{"compound": "PtS2(0001) deposited on SrH2(001)", "method": "ML-r2SCAN+rVV10 with HSE06 band edges", "valence band lineup (PtS2 measured from SrH2) [eV]": -0.09}
{"compound": "WSe2(0001) deposited on CdTe(110)", "method": "ML-r2SCAN+rVV10 with HSE06 band edges", "valence band lineup (WSe2 measured from CdTe) [eV]": 0.34}